Q: What does ML-r2SCAN give for Ca$_{3}$Mn$_{2}$P$_{4}$ in I$\bar{4}$m2?
A: The interband ε2 (1 eV) is 8.

Task: estimate the ML-r2SCAN result for CoNiRhPt in I$\bar{4}$m2.
Answer: interband ε2 (1 eV) 46

Task: estimate the ML-r2SCAN result for La$_{4}$Ge$_{2}$N in I4/mmm.
Answer: interband ε2 (1 eV) 14

Task: estimate the ML-r2SCAN result for MoPdZn in Pnma.
Answer: interband ε2 (1 eV) 44